ErNaO2 (space group C2/c), Mg_Er
functional: ML-r2SCAN with HSE06 band edges
remark: further charges may be stable; 4f levels left out
transition level above valence band (0/-1): 1.18 eV

RbNaCaLu4O8 (space group Cmc21), Mg on Lu's site
functional: ML-r2SCAN with HSE06 band edges
remark: further charges may be stable
transition level above valence band (0/-1): 1.19 eV

BaS2 (barium disulfide) (space group C2/c), Br_S
functional: ML-HSE06
remark: further charges may be stable
transition level above valence band (0/-1): 1.72 eV

AgAlGe2O6 (space group C2/c), N_O
functional: ML-HSE06
remark: further charges may be stable
transition level above valence band (0/-1): 1.46 eV